Surrogate-model predictions

Formula; Symmetry; System; Functional; Remark; Result
3C-silicon carbide; -; silicon-vacancy-assisted migration of silicon-site hafnium, neutral charge state; ML-predicted HSE06; -; migration barrier 5.47 eV
wurtzite beryllium oxide; No. 186; titanium-nickel pair (Ti_Be–Ni_i); ML-HSE06; shallow levels aren't counted; acceptor level (0/−) above Ev 8.01 eV
theta-aluminum oxide; -; beryllium-silicon pair (Be_Al–Si_Al); ML-HSE06; -; association energy (energy released on pairing) for Be_Al^{-} + Si_Al^{-} → (Be_Al–Si_Al)^{2-} -0.14 eV
rutile SnO2; P42/mnm; Li on Sn's site next to N on O's site; ML-predicted HSE06; -; association energy (energy released on pairing) for Li_Sn^{-} + N_O^{0} → (Li_Sn–N_O)^{-} 1.76 eV
hexagonal gallium nitride; -; barium-cobalt pair (Ba_Ga–Co_i); surrogate HSE06; -; association energy (energy released on pairing) for EF = Ev + Eg/2 1.17 eV
2H-tungsten diselenide; -; magnesium-oxygen pair (Mg_W–O_Se); ML-estimated HSE06; shallow levels aren't counted; double acceptor level (−/2−) above Ev 0.68 eV
alpha-quartz SiO2; P3221; vacancy of Si next to interstitial Cu; ML-estimated HSE06; shallow levels aren't counted; triple acceptor level (2−/3−) above Ev 5.64 eV
zincblende Si0.5Ge0.5; -; gallium-zinc pair (Ga_Ge–Zn_Ge), alloy in an ordered configuration; ML-predicted HSE06; -; association energy (energy released on pairing) for Ga_Ge^{-} + Zn_Ge^{2-} + h⁺ → (Ga_Ge–Zn_Ge)^{2-} -0.2 eV
hafnia; No. 29; magnesium-sulfur pair (Mg_Hf–S_O); surrogate HSE06; shallow levels aren't counted; transition level (2+/0) above Ev 2.15 eV
diamond cubic Si; Fd-3m; Ag on Si's site next to Pt on Si's site; estimated HSE06; -; association energy (energy released on pairing) for EF = Ev + Eg/2 1.54 eV
anatase (titanium dioxide); -; scandium-vacancy pair (Sc_Ti–Vac_O); ML-predicted HSE06; -; association energy (energy released on pairing) for Sc_Ti^{-} + Vac_O^{2+} → (Sc_Ti–Vac_O)^{+} 0.1 eV
wurtzite aluminum nitride; -; arsenic-vacancy pair (As_Al–Vac_Al); ML-estimated HSE06; shallow levels aren't counted; acceptor level (0/−) below Ec 3.58 eV
monoclinic gallium(III) oxide; -; vacancy-manganese pair (Vac_O–Mn_i); ML-predicted HSE06; -; association energy (energy released on pairing) for Fermi level at the host's own trapped hole's level -2.16 eV
HfZrO4; Pc; C on Zr's site next to W on Zr's site, an ordered alloy; surrogate HSE06; -; association energy (energy released on pairing) for C_Zr^{+} + W_Zr^{2+} → (C_Zr–W_Zr)^{3+} 0.62 eV
monoclinic zirconium dioxide; -; niobium-niobium pair (Nb_Zr–Nb_Zr); surrogate HSE06; shallow levels aren't counted; double acceptor level (−/2−) above Ev 4.68 eV
diamond-cubic germanium; -; tellurium-lithium pair (Te_Ge–Li_i); ML-predicted HSE06; shallow levels aren't counted; transition level (3+/+) above Ev 0.44 eV
CaF2; Fm-3m; O on F's site next to a vacancy of Ca; ML-estimated HSE06; -; association energy (energy released on pairing) for O_F^{0} + Vac_Ca^{2-} → (O_F–Vac_Ca)^{2-} 0.32 eV
c-boron arsenide; -; substitutional bromine impurity at the arsenic site neighboring lithium in an interstitial position; ML-estimated HSE06; shallow levels aren't counted; triple donor level (3+/2+) below Ec 1.61 eV
zincblende aluminum arsenide; -; bromine diffusing interstitially, 1+ charge state; estimated r²SCAN; -; migration barrier 1.34 eV
sphalerite-type cadmium telluride; -; silicon-potassium pair (Si_Cd–K_i); estimated HSE06; -; association energy (energy released on pairing) for Si_Cd^{2+} + K_i^{+} → (Si_Cd–K_i)^{3+} -0.53 eV
2H-MoS2; P63/mmc; Li on Mo's site next to Y on Mo's site; ML-predicted HSE06; -; association energy (energy released on pairing) for Li_Mo^{0} + Y_Mo^{-} + h⁺ → (Li_Mo–Y_Mo)^{0} 1.25 eV
β-Si3N4; P63/m; C on Si's site next to Sr on Si's site; ML-estimated HSE06; shallow levels aren't counted; donor level (+/0) above Ev 0.74 eV
tungstenite (tungsten disulfide); No. 194; arsenic-vacancy pair (As_S–Vac_S); ML-predicted HSE06; -; association energy (energy released on pairing) for neutral defects 0.37 eV
C; Fd-3m; Ge on C's site next to Ru on C's site; ML-HSE06; -; association energy (energy released on pairing) for Ge_C^{0} + Ru_C^{2+} → (Ge_C–Ru_C)^{2+} -0.54 eV
zircon-type hafnium silicate; -; palladium diffusing interstitially, 1+ charge state; ML-predicted HSE06; -; migration barrier 0.52 eV
rhombohedral LAO; -; carbon-manganese pair (C_Al–Mn_i); surrogate HSE06; shallow levels aren't counted; double donor level (2+/+) above Ev 3.61 eV
IGZO; No. 10; manganese-oxygen pair (Mn_i–O_i), alloy in an ordered configuration; ML-HSE06; shallow levels aren't counted; donor level (+/0) above Ev 2.25 eV
rocksalt magnesium oxide; -; lanthanum-lanthanum pair (La_Mg–La_Mg); ML-HSE06; -; association energy (energy released on pairing) for La_Mg^{+} + La_Mg^{+} + 2 e⁻ → (La_Mg–La_Mg)^{0} 0.12 eV
CuAu-type In0.5Ga0.5As; -; hafnium-nitrogen pair (Hf_In–N_As), alloy in an ordered configuration; ML-HSE06; shallow levels aren't counted; transition level (+/−) above Ev 0.6 eV
zincblende gallium arsenide; -; beryllium-lanthanum pair (Be_Ga–La_Ga); surrogate HSE06; -; association energy (energy released on pairing) for Be_Ga^{-} + La_Ga^{0} → (Be_Ga–La_Ga)^{-} 0.21 eV
sphalerite (zinc sulphide); -; magnesium-oxygen pair (Mg_Zn–O_S); estimated HSE06; shallow levels aren't counted; donor level (+/0) above Ev 0.02 eV
cubic yttria; No. 206; beryllium-fluorine pair (Be_Y–F_O); estimated HSE06; -; association energy (energy released on pairing) for Be_Y^{-} + F_O^{+} → (Be_Y–F_O)^{0} 0.92 eV